Surrogate-model predictions

Task: estimate the estimated HSE06 result for one Be atom in place of a host Sn atom adjacent to a single Si atom replacing Sn in rutile SnO2 (space group P42/mnm).
Answer: binding energy for Be_Sn(-2) + Si_Sn(0) → Be_Sn–Si_Sn(-2) 0.26 eV

Q: What does ML-predicted HSE06 give for In occupying one Ga site in the first coordination shell of Zr substituting for Ga in wurtzite GaN (space group P63mc)?
A: The binding energy with the Fermi level at mid-gap is 0.02 eV.

Q: What does estimated HSE06 give for a nearest-neighbor pair of a Cu interstitial and Be on the Ti site in anatase TiO2 (space group I41/amd)?
A: The binding energy (positive if they attract) (Be_Ti(-2) + Cu_i(+1) → Be_Ti–Cu_i(-1)) is 0.86 eV.

Q: What does ML-estimated HSE06 give for a Mn_Hf substitution paired with nitrogen on the oxygen site in monoclinic HfO2?
A: The binding energy (attraction positive) for Mn_Hf(+1) + N_O(+4) → Mn_Hf–N_O(+5) is 0.57 eV.

Q: What does ML-HSE06 give for vanadium in an interstitial position paired with C in an interstitial position in diamond cubic Si (space group Fd-3m)?
A: The E_bind (> 0 is attractive) for Cᵢ (q = -1) + vanadiumᵢ (q = 0) ⇌ (Cᵢ-vanadiumᵢ) (q = -1) is 2.24 eV.

Task: estimate the surrogate HSE06 result for a single As atom replacing C paired with substitutional Ti on the Si site at nearest-neighbour distance in 4H-SiC (space group P63mc).
Answer: binding energy associated with As_C(+1) + Ti_Si(0) → As_C–Ti_Si(+1) 0.46 eV

Task: estimate the ML-HSE06 result for the V_Zn-C_i pair in wurtzite ZnO (space group P63mc).
Answer: binding energy (positive if they attract) (v_Zn(-1) + C_i(+2) → v_Zn–C_i(+1)) 4.17 eV

Task: estimate the estimated HSE06 result for a nearest-neighbor pair of substitutional Y on the Ge sublattice and As substituting for Ge in diamond-cubic Ge (space group Fd-3m).
Answer: charge-conserving binding energy for As_Ge(+1) + Y_Ge(-1) → As_Ge–Y_Ge(0) 0.8 eV

Q: What does surrogate HSE06 give for an interstitial Na atom paired with one I atom in place of a host O atom at nearest-neighbour distance in rutile GeO2 (space group P42/mnm)?
A: The binding energy (positive if they attract) (Fermi level at the conduction band's bottom) is -0.13 eV.

Task: estimate the ML-HSE06 result for the In_P-Mo_In pair in cubic InP (space group F-43m).
Answer: binding energy of the +2 complex 1.34 eV

Q: What does ML-HSE06 give for an extra, interstitial Be atom beside an O atom occupying an As site in cubic GaAs?
A: The fixed-charge binding energy for O_As(-1) + Be_i(+2) → O_As–Be_i(+1) is 1.91 eV.

Task: estimate the estimated HSE06 result for the W_Al substitutional defect and P substituting for Al on neighbouring sites in wurtzite AlN.
Answer: binding energy associated with P_Al(+2) + W_Al(+3) → P_Al–W_Al(+5) -2.64 eV

Task: estimate the ML-HSE06 result for a complex of interstitial beryllium and interstitial hydrogen in α-Al2O3 (space group R-3c).
Answer: binding energy (positive if they attract) (Fermi level at the conduction band's bottom) 0.58 eV

Q: What does estimated HSE06 give for Be on Si's site next to Sn on Si's site in β-Si3N4 (space group P63/m)?
A: The binding energy for all-neutral constituents is 0.45 eV.

Q: What does estimated HSE06 give for Cl on the C site paired with substitutional La on the C sublattice in C (space group Fd-3m)?
A: The binding energy of the 0 complex is 3.59 eV.

Q: What does estimated HSE06 give for a nearest-neighbor pair of zinc on the silicon site and zinc in place of one silicon atom in α-quartz SiO2?
A: The fixed-charge binding energy for Zn_Si(-1) + Zn_Si(0) → Zn_Si–Zn_Si(-1) is 1.79 eV.

Task: estimate the surrogate HSE06 result for a nearest-neighbor pair of an extra, interstitial Cr atom and Mg on the Ti site in tetragonal SrTiO3.
Answer: stabilization energy of the pair in Mg_Ti(-2) + Cr_i(0) → Mg_Ti–Cr_i(-2) 0.21 eV

Task: estimate the surrogate HSE06 result for a nearest-neighbor pair of a Ni atom at an interstitial site and Mg on the La site in rhombohedral LaAlO3.
Answer: binding energy (positive if they attract) (Mg_La(-1) + Ni_i(+3) → Mg_La–Ni_i(+2)) 1.78 eV

Q: What does ML-predicted HSE06 give for a complex of F at a Te site and an Y_Cd substitution in zinc-blende CdTe?
A: The binding energy in the neutral charge state is 0.98 eV.